Machine-learning estimates, not calculations

zinc-blende GaP (space group F-43m), nearest-neighbour configuration of Zn on the Ga sublattice and I occupying one P site by estimated HSE06 (remark: shallow levels aren't counted) → E_C − ε(+1/-1) 0.01 eV
HfZrO4 (space group Pc), aluminum atom occupying a zirconium site paired with manganese substituting for zirconium, an ordered alloy by estimated HSE06 (remark: shallow levels aren't counted) → location of ε(+2/+1) above the valence band edge 0.62 eV
ZrO2, Ti atom at an interstitial site in the +2 charge state, tetragonal by ML-r2SCAN → activation energy for migration 2.28 eV
orthorhombic Si2N2O, Mn interstitial with charge +2 by ML-estimated r2SCAN → long-range migration barrier 0.4 eV
zinc-blende GaSb, As on the Ga sublattice as a nearest neighbour of Si at a site normally held by Sb by ML-estimated HSE06 (remark: shallow levels aren't counted) → transition level for 0/-1 relative to the VBM 0.6 eV
hexagonal La2O3, Cl-on-O substitution and one Ni atom in an interstitial position on neighbouring sites by ML-predicted HSE06 → fixed-charge binding energy for Cl_O(-1) + Ni_i(-2) → Cl_O–Ni_i(-3) 0.57 eV
β-Si3N4, nearest-neighbour pair of I occupying one N site and Al on the Si sublattice by ML-estimated HSE06 → neutral binding energy 3.77 eV
C (space group Fd-3m), interstitial Cl directly beside one Be atom in an interstitial position by estimated HSE06 (remark: shallow levels aren't counted) → CBM-referenced depth of ε(+1/0) 2.06 eV
wurtzite AlN, 1NN complex of one H atom in an interstitial position with the K_Al substitutional defect by ML-estimated HSE06 → equilibrium binding energy at the valence band's top 0.63 eV
hafnon, HfSiO4, nearest-neighbour pair of S substituting for O and W at a site normally held by Si by surrogate HSE06 → equilibrium binding energy at the valence band's top -2.01 eV
germanium, Ag_Ge-Fe_i complex by ML-estimated HSE06 → complex binding energy for total charge -1 1 eV
molybdenite (MoS2) (space group P63/mmc), one Se atom in place of a host S atom adjacent to substitutional Y on the Mo site by ML-HSE06 → charge-conserving binding energy for Se_S(0) + Y_Mo(-2) → Se_S–Y_Mo(-2) -0.03 eV
SnO (space group P4/nmm), interstitially diffusing S, q = +2, tetragonal by ML-r2SCAN → energy barrier for diffusion (excluding formation) 1.07 eV
fluorite CaF2, N_F-Si_Ca pair by ML-HSE06 → binding energy of the pair in charge state +5 -0.43 eV
zinc-blende ZnSe, Ca on Zn's site next to interstitial Be by ML-estimated HSE06 → binding energy for E_F pinned at the valence band's top 0.24 eV
zinc-blende CdTe, Ge on the Cd sublattice and the Mn interstitial side by side by surrogate HSE06 → binding energy associated with Ge_Cd(0) + Mn_i(+1) → Ge_Cd–Mn_i(+1) 0.61 eV
zinc-blende InP, Si on In's site next to Te on P's site by estimated HSE06 → binding energy (positive if they attract) (between neutral defects) -0.44 eV
bixbyite Sc2O3, interstitial W atoms [+4] by ML-r2SCAN → migration barrier 2.41 eV
CuAu-I ordered InGaAs2 (space group P-4m2), first-neighbour pair formed by the K_In substitutional defect and Be at a site normally held by Ga, an ordered alloy by surrogate HSE06 (remark: shallow levels aren't counted) → (0/-1) level measured from the valence band maximum 0.16 eV
4H-SiC, nearest-neighbor pair of a Fe_i interstitial and a missing carbon atom by ML-HSE06 → binding energy associated with v_C(-1) + Fe_i(0) → v_C–Fe_i(-1) 3.13 eV
theta-Al2O3, complex of the Ni interstitial and a vacancy on the Al sublattice at nearest-neighbour separation by estimated HSE06 (remark: shallow levels aren't counted) → +1/0 thermodynamic level (from VBM) 1.11 eV
BN (space group F-43m), interstitially diffusing Cr with charge +3, zinc-blende by ML-estimated HSE06 → diffusion barrier 2.49 eV
HfO2 (space group Pca21), first-neighbour pair formed by W on the Hf sublattice and the C_Hf substitutional defect by ML-HSE06 → neutral binding energy 0.63 eV
ZnTe, mobile interstitial W in the +4 charge state, zinc-blende by ML-predicted r2SCAN → activation energy for migration 1.58 eV
wurtzite GaN (space group P63mc), Ta in place of one Ga atom next to W at a Ga site by ML-HSE06 → binding energy (positive if they attract) (Ta_Ga(+2) + W_Ga(+1) → Ta_Ga–W_Ga(+3)) -0.64 eV
wurtzite ZnO, Fe on Zn's site next to In on Zn's site by estimated HSE06 → binding energy with pair and constituents neutral 0.08 eV
SiGe, ordered as zinc blende (the real alloy is random), nearest-neighbor pair of substitutional tin on the germanium sublattice and selenium replacing a germanium atom by ML-HSE06 → association energy for Se_Ge(+1) + Sn_Ge(0) → Se_Ge–Sn_Ge(+1) 0.07 eV
GeO2 (space group P42/mnm), interstitial Br diffusion, rutile, charge +1 by surrogate HSE06 → kinetic barrier to long-range diffusion 0.61 eV
rhombohedral YOF, Au on interstitial sites in charge state +1 by surrogate r2SCAN → kinetic barrier to long-range diffusion 1.17 eV
rhombohedral LaAlO3 (space group R-3c), vacancy of La next to interstitial vanadium (V, which isn't a vacancy) by ML-estimated HSE06 → binding energy (positive if they attract) (Fermi level at the valence band's top) 2.34 eV
crystalline InGaZnO4, with Ga and Zn ordered in rows, Sn occupying one Ga site adjacent to an extra N atom between lattice sites by surrogate HSE06 (remark: shallow levels aren't counted) → ε(+1/0) − E_V 1.6 eV
beta-Ga2O3 (space group C2/m), extra Co atom between lattice sites directly beside La at a site normally held by Ga by ML-HSE06 → fixed-charge binding energy (q = +2) 0.02 eV